compound	functional	remark	work of separation W_sep without relaxation [J/m2]
crystalline Nb3VN4/amorphous Al2O3 interface	ML-r2SCAN	a learned potential made the glass	1.40
Be3W on amorphous HfSiO4	ML-r2SCAN	a learned potential made the glass	2.33
Ni3Ru/amorphous HfO2 interface	ML-r2SCAN	a learned potential made the glass	1.99
PtGe/amorphous HfO2 interface	ML-r2SCAN	a learned potential made the glass	0.93
ReSi/amorphous ZrO2 interface	ML-r2SCAN	a learned potential made the glass	1.80
Mn3Mg/amorphous ZrO2 interface	ML-r2SCAN	a learned potential made the glass	2.19
PtRe/amorphous HfO2 interface	ML-r2SCAN	a learned potential made the glass	1.94
crystalline ZrC/amorphous Al2O3 interface	ML-r2SCAN	a learned potential made the glass	1.63